GaSrRaN₅ [C2/m]; ML-r²SCAN; 12 component of the elastic stiffness tensor in Voigt notation: 37 GPa
TaW3O12(NO2) [C2]; ML-r2SCAN and HSE06; ε_ionic: 23.1
Li₂KBr₃ [I4/mmm]; ML-r2SCAN+rVV10; in-plane (ab) electron effective mass: 0.39 m_0
HgK₆Te₄ [P6₃mc], (101̄0) face; ML-r2SCAN+rVV10; mean of the two principal surface stresses (tension positive): -0.02 N/m
Nd2O2S [R-3m]; ML-r2SCAN+rVV10; cohesion energy calculated with SO coupling: 6.75 eV/atom
Ag(110) (Fm3̄m)/RbI(100) (Fm3̄m) interface; ML-r2SCAN+rVV10 with HSE06 band edges (remark: this method failed a lab check); φ_Bp: 2.96 eV
HfPtSr₂O₆ [Fm3̄m]; ML-r2SCAN+rVV10 and r2SCAN; binding energy of the hole polaron: 237 meV
RbCs₂As₂Cl₉ [P3̄m1]; ML-HSE; estimated lowest direct bandgap: 3.11 eV
Pt₉Sn₈AgZn₂Al₄Mg₆ [Cmmm]; ML-r²SCAN; ε″ (interband, 0.5 eV): 82
Cu₄Ni₃Hf₂ [C2/m]; ML-r²SCAN; maximum ρλ over the transport axes: 22.5 ×10⁻¹⁶ Ω m²
Ga₂ZnPt₂PdZr₃ [Amm2]; ML-r²SCAN; ε″ (interband, 0.5 eV): 19.5
MnNiRb₂S₄ [Fddd]; ML-r2SCAN+rVV10; logarithmic derivative of the magnetic moment with respect to volume: 0.38